Predictions of a model fitted to DFT for materials that may not exist (not calculations)

crystal & symmetry & system & method & E_vac − E_VBM [eV] \\
\hline
K2ZnSi5O12 & C2/m & (100) surface & ML-r2SCAN & 5.12 \\
tetragonal LaPO4(001) slab & I4_1/a, #88 & - & ML-r2SCAN & 7.12 \\
monoclinic AlB12C2(010) slab & Cm, #8 & - & ML-r2SCAN & 4.74 \\
orthorhombic KTeF5(210) slab & Pbcm, #57 & - & ML-r2SCAN+rVV10 & 7.94 \\
trigonal Ca4As2O9(10-10) slab & P-3c1, #165 & - & ML-r2SCAN & 4.54 \\
orthorhombic CuK2As(100) slab & Cmcm, #63 & - & ML-r2SCAN+rVV10 & 1.52 \\
monoclinic PbBi8Sn3Mg4O24(101) slab & C2/c, #15 & - & ML-r2SCAN & 5.64 \\
Rb2CsGaF6 & Fm-3m & (111) surface & ML-r2SCAN & 6.41 \\
monoclinic NbAlInSe5(101) slab & Pc, #7 & - & ML-r2SCAN+rVV10 & 5.31 \\
orthorhombic GeSn2Te4(001) slab & Pnma, #62 & - & ML-r2SCAN+rVV10 & 4.77 \\
tetragonal SGeO5(001) slab & P4/n, #85 & - & ML-r2SCAN & 9.16 \\
Sb2Sn2Te5 & P-3m1 & (0001) surface & ML-r2SCAN+rVV10 & 4.89 \\